| Formula | Space group | Method | Electron effective mass m* [m0] |
|---|---|---|---|
| CuMgBeAlS4 | I-4, no. 82 | ML-r2SCAN | 0.46 |